Estimates for ideal, clean interfaces

film of tetragonal copper cadmium tin sulfide (001) on cubic cadmium selenide (100) by ML-predicted r²SCAN+rVV10 => interfacial work of separation 0.39 J/m^2